Estimated by a model fitted to DFT

ML-estimated HSE06 predicts that interstitial C in the first coordination shell of substitutional F on the O site in C-type Y2O3 has a binding energy, neutral complex from neutral partners of 2.11 eV.
estimated HSE06 gives a complex of substitutional Se on the O site and a single Mn atom replacing Zr at nearest-neighbour separation in monoclinic ZrO2 [P21/c] a binding energy (positive if they attract) (Mn_Zr(-1) + Se_O(0) → Mn_Zr–Se_O(-1)) of 0.88 eV.
ML-HSE06 predicts that a Ga vacancy next to an extra, interstitial Ni atom in wurtzite GaN has a fixed-charge binding energy (q = +2) of 2.15 eV.
estimated HSE06 predicts that Ga at a N site next to Ge substituting for Al in w-AlN has an energy lowering upon pairing, Ga_N(+1) + Ge_Al(+1) → Ga_N–Ge_Al(+2) of 0.1 eV.
surrogate HSE06 gives the 1NN complex of an extra Cr atom between lattice sites with N substituting for Si in diamond cubic Si a complex binding energy for total charge 0 of 1.89 eV.
estimated HSE06 predicts that a nearest-neighbor pair of a F atom at an interstitial site and Nb in place of one In atom in crystalline InGaZnO4, with Ga and Zn ordered in rows has a binding energy (positive if they attract) (Nb_In(+2) + F_i(-1) → Nb_In–F_i(+1)) of 0.86 eV.
ML-HSE06 predicts that Hf on Ga's site next to Zn on Ga's site in ZB GaAs has a binding energy evaluated at the conduction band's bottom of 0.32 eV.
ML-HSE06 predicts that the 1NN complex of one Sb atom in place of a host C atom with interstitial K in 4H-SiC has a binding energy (positive if they attract) (between neutral defects) of 0.01 eV.
surrogate HSE06 predicts that the Mg-on-Hf substitution with the O_i defect as its nearest neighbour in polar orthorhombic HfO2 has a binding energy (positive if they attract) (Mg_Hf(-2) + O_i(0) → Mg_Hf–O_i(-2)) of 0.54 eV.
estimated HSE06 predicts that the Ca-on-W substitution paired with the Ca_W substitutional defect at nearest-neighbour distance in bulk 2H-WS2 has a binding energy associated with Ca_W(-1) + Ca_W(-1) → Ca_W–Ca_W(-2) of 0.88 eV.
ML-predicted HSE06 gives a nearest-neighbor pair of substitutional F on the O sublattice and Ag in place of one Si atom in hafnon (HfSiO4) a charge-neutral pair binding energy of 6.52 eV.
estimated HSE06 gives a complex of La occupying one Zr site and Cd at a site normally held by Zr at nearest-neighbour separation in Hf0.5Zr0.5O2 in hafnia's polar orthorhombic form, with Hf and Zr in alternate (001) planes a binding energy of the -1 complex of 0.62 eV.
ML-estimated HSE06 gives Y on the Zn sublattice in the first coordination shell of F occupying one O site in wurtzite ZnO a binding energy (positive if they attract) (F_O(+1) + Y_Zn(+1) → F_O–Y_Zn(+2)) of -0.54 eV.
surrogate HSE06 gives Sn on In's site next to Y on Ga's site in In0.5Ga0.5As, with In and Ga in alternate (001) planes (the real alloy is mostly random) a binding energy evaluated at the conduction band's bottom of 0.02 eV.
estimated HSE06 gives the P_Ge substitutional defect as a nearest neighbour of an extra Be atom between lattice sites in diamond-cubic Ge [Fd-3m] a stabilization energy of the pair in P_Ge(+1) + Be_i(0) → P_Ge–Be_i(+1) of 0.46 eV.
surrogate HSE06 gives the Ca_Al-Na_Al pair in α-Al2O3 a binding energy of the complex formed via Ca_Al(0) + Na_Al(0) → Ca_Al–Na_Al(0) of 1.27 eV.
surrogate HSE06 gives Mg occupying one Si site and a single S atom replacing N on neighbouring sites in β-Si3N4 a binding energy (positive if they attract) (Mg_Si(0) + S_N(+1) → Mg_Si–S_N(+1)) of 1.55 eV.
surrogate HSE06 predicts that C on O's site next to Si on Sc's site in bixbyite Sc2O3 has an association energy for C_O(-2) + Si_Sc(+1) → C_O–Si_Sc(-1) of 1.97 eV.
ML-HSE06 predicts that a nearest-neighbor pair of a Li atom at an interstitial site and a missing N atom in bulk hexagonal BN has a binding energy (positive if they attract) (between neutral defects) of 3.8 eV.
ML-predicted HSE06 predicts that Fe on In's site next to Mg on In's site in zinc-blende InP has a binding energy (attraction positive) for Fe_In(0) + Mg_In(-1) → Fe_In–Mg_In(-1) of 0.03 eV.
estimated HSE06 gives a complex of Li at a Mg site and a Sr atom occupying a Mg site in B1 MgO an energy released by the reaction Li_Mg(0) + Sr_Mg(0) → Li_Mg–Sr_Mg(0) of 0.62 eV.
estimated HSE06 gives a complex of chlorine at an oxygen site and gallium substituting for germanium in rutile GeO2 [P42/mnm] a binding energy with the Fermi level at the conduction band's bottom of 0.7 eV.
ML-predicted HSE06 predicts that gallium in place of one strontium atom paired with a nitrogen interstitial in antiferrodistortive SrTiO3 has a pair binding energy for a Fermi level at the conduction band's bottom of 0.4 eV.
ML-estimated HSE06 predicts that F on P's site next to Te on P's site in zinc-blende GaP [F-43m] has a binding energy at E_F = mid-gap of 0.67 eV.